| formula | theory | remark | Young's modulus [GPa] |
|---|---|---|---|
| amorphous La₀.₅₁Hf₀.₃₉Zr₀.₁O₁.₀₆N₀.₄₆ | ML-r2SCAN+rVV10 | a learned potential made the glass | 101 |
| amorphous Ga₂₂Si₅₃S₂₅ (at.%) | ML-r2SCAN+rVV10 | a learned potential made the glass | 82 |
| amorphous In₄₆Ga₂₄Te₃₀ (at.%) | ML-r2SCAN+rVV10 | a learned potential made the glass | 38.4 |
| amorphous In₂O₃-SnO₂-Ga₂O₃ (molar ratio 54:41.3:4.8) | ML-r2SCAN+rVV10 | a learned potential made the glass | 113 |
| amorphous B₃H₉Si₈₈ (density 2.339 g/cm³) | ML-r2SCAN+rVV10 | a learned potential made the glass | 112 |
| amorphous Al₂O₃–ZrO₂–La₂O₃ (33.8 mol% Al₂O₃, 46.2 mol% ZrO₂, 20 mol% La₂O₃) | ML-r2SCAN+rVV10 | a learned potential made the glass | 115 |
| amorphous W₅₃Se₄₇ (at.%) | ML-r2SCAN+rVV10 | a learned potential made the glass | 73 |
| amorphous Zn33Ga30Si22In15 oxide | ML-r2SCAN+rVV10 | a learned potential made the glass | 91 |
| amorphous Ni₄₄Al₃₅Si₂₁ (at.%) | ML-DFT-r2SCAN | a learned potential made the glass; the modulus is about 15% above a fully relaxed glass's | 149 |
| amorphous Hf₀.₆₇Al₀.₂Zr₀.₀₈Si₀.₀₅O₀.₇₈N₀.₇₅ | ML-r2SCAN+rVV10 | a learned potential made the glass | 165 |
| amorphous In54Hf20Al17As9 oxide | ML-r2SCAN+rVV10 | a learned potential made the glass | 115 |
| amorphous Zr₁₇B₄₁N₂₄H₁₈ (at.%, density 2.310 g/cm³) | ML-r2SCAN+rVV10 | a learned potential made the glass | 212 |
| amorphous Al₂O₃–SiO₂–MgO (42.9 mol% Al₂O₃, 44.3 mol% SiO₂, 12.9 mol% MgO) | ML-r2SCAN+rVV10 | a learned potential made the glass | 116 |
| amorphous Zr70Mg30 oxide | ML-r2SCAN+rVV10 | a learned potential made the glass | 137 |
| amorphous Pb₈₂Nb₁₈ (at.%) | ML-r2SCAN+rVV10 | a learned potential made the glass | 34.1 |
| amorphous Nb89Si11 oxynitride with 29% N | ML-r2SCAN+rVV10 | a learned potential made the glass | 105 |